Surrogate-model predictions for known or invented materials (not calculations)

ML-r²SCAN predicts that monoclinic Sm₃BiO₆ in Cm, monoclinic has a V/N of 16.0 A^3/atom. ML-r²SCAN gives BTaO4 in P2/c a V/N of 9.38 A^3/atom. ML-r²SCAN gives LaCu2 in Imma a V/N of 19.9 A^3/atom. ML-r2SCAN+rVV10 predicts that tetragonal Mg₂GeSb₂ in P4/nmm, tetragonal has a V/N of 24.8 A^3/atom. ML-r²SCAN gives Ba3CaAl2O8 in P-3m1 a V/N of 15.7 A^3/atom. ML-r2SCAN+rVV10 gives tetragonal BiCs₃Br₆ in P4₂/m, tetragonal a V/N of 40.1 A^3/atom. ML-r2SCAN+rVV10 gives tetragonal NiGd₃O₂ in I4/mmm, tetragonal a V/N of 17.3 A^3/atom. ML-r²SCAN predicts that monoclinic WCeP₂C₆ in C2/c, monoclinic has a V/N of 13.7 A^3/atom. ML-r2SCAN+rVV10 gives triclinic Si₁₂H₁₅TaO₄S in P-1, triclinic a V/N of 14.1 A^3/atom. ML-r²SCAN predicts that hexagonal BiSc₄P₃ in P6₃/mmc, hexagonal has a V/N of 20.8 A^3/atom. ML-r²SCAN predicts that tetragonal Ru₂NbMg in P4/mmm, tetragonal has a V/N of 15.4 A^3/atom. ML-r2SCAN+rVV10 predicts that tetragonal TaSrAuSe₅ in P4/nmm, tetragonal has a V/N of 26.7 A^3/atom. ML-r2SCAN+U gives tetragonal Fe₁₄Sr₁₂O₃₃ in I-4, tetragonal a V/N of 14.2 A^3/atom. ML-r²SCAN gives Ba2MgGeS4 in P3m1 a V/N of 27.2 A^3/atom. ML-r2SCAN+rVV10 gives orthorhombic Pd₂SrBaF₈ in Cmc2₁, orthorhombic a V/N of 15.5 A^3/atom. ML-r²SCAN gives Mg2Co5VSb2 in P4/mbm a V/N of 14.5 A^3/atom.